Li2CdSnSe4 [I-42m], (103) surface by ML-r2SCAN -> surface energy 0.47 J/m2
Ra2SiO4 [P213] by ML-r2SCAN -> hole mass 8.0 m_e
AuIn₂(111)/single-layer ZrS₃ contact by ML-r²SCAN+rVV10 with HSE06 band edges (remark: this method failed a lab check) -> electron barrier 0.10 eV
SrHgPo2Te2S4 [Pc] by ML-r2SCAN -> formation energy -0.54 eV/atom
monolayer BiOCl on In(001) by ML-r²SCAN+rVV10 -> unrelaxed work of separation 0.27 J/m²
Ir₁₇Ba₂ [R-3m, no. 166] by ML-r2SCAN -> shear modulus 104 GPa
a-Ge₀.₇₇Ti₀.₁₂Y₀.₁₁O₁.₉₄₅ by ML-r2SCAN (remark: a learned potential made the glass) -> estimated gap with tail states 3.56 eV
Ti₇P₄(2 0 -1) surface [C2/m, no. 12] by ML-r2SCAN -> work function 3.67 eV